Approximate values from a learned model for real and hypothetical materials (not simulated directly).

hafnium oxide (011) [Pbca]/antifluorite potassium sulfide (111) interface by ML-r2SCAN+rVV10 (remark: this method failed a lab check) → separation work 1.0 J m-2